# Neural-network predictions (not calculations)

Ce$_{2}$LiOs$_{3}$ (space group C2/m, No. 12)
functional: ML-r²SCAN
figure of merit ρ$_{0λ}$: 24.7 ×10⁻¹⁶ Ω m²